# Neural-network predictions for real and hypothetical materials

Calculations on I-4 Cu2ZnSnS4(100) on R-3m CuGaO2(01-12) with ML-r2SCAN+rVV10 with HSE06 band edges yield a hole barrier from Cu₂ZnSnS₄ into CuGaO₂ of 0.2 eV. With ML-r2SCAN+rVV10 with HSE06 band edges, we obtain for Pnma CaTiO3(010) on R-3m Ba3As2O8(01-12) a hole barrier from CaTiO₃ into Ba₃As₂O₈ of 0.7 eV.